Estimates, from a fitted model

ML-estimated heat of formation [eV/atom]:
Pm-3m RhP: -0.70
AgBi$_{2}$Cl$_{6}$I$_{7}$Pb$_{3}$: -0.74
Zn$_{3}$NF$_{3}$: -1.81
Na$_{3}$P$_{2}$Ru: -0.52
TeSiO$_{4}$: -2.09
Rb2MgF4: -3.40
CoEuO$_{3}$: -2.42
BrH$_{4}$Al(PtO$_{4}$)$_{2}$: -1.19